Estimates, from a fitted model

# ML-estimated bandgap [electron-volts]; ML-estimated formation energy [eV/at.]; ML-estimated Debye temperature Θ_D [K]; ML-estimated atomic volume Ω [Å³]
Ru0.91Bi0.09O 0.14, -0.82, 416, 11.21
CaICl 6.29, -2.30, 167, 34.4
Rb₂AgBi₀.₆Sb₀.₄Br₆ 2.10, -1.20, 140, 35.1
CsPb2Br4.4Cl0.6 3.70, -1.29, 113, 33.6
In₁.₆Cu₀.₅₆S₂.₄₄ 1.36, -0.66, 249, 22.7
RbH₂(BrO₃)₃ 5.15, -0.45, 228, 14.86
Cu₀.₅Ge₀.₂Si₀.₈Pb₁.₇₅S₄ 1.74, -0.62, 208, 23.2
NdNiS3 0.66, -1.41, 337, 18.50
TlAgS₂ 1.31, -0.19, 169, 25.0
K₂Mg₂I₃O₁₂ 3.88, -1.30, 287, 15.66
Eu2Ga3HO8 3.34, -2.59, 431, 11.38
K8Gd2S3O16 5.79, -2.40, 326, 15.86
Al₁.₉₆Ga₀.₀₄O₃ 8.54, -3.46, 994, 8.64
K₂Ga₃AgSe₆ 1.94, -0.91, 190, 27.3
SbPS3 (Pnma) 2.19, -0.29, 200, 24.5
CsSi₂N₃ 4.83, -1.20, 566, 13.63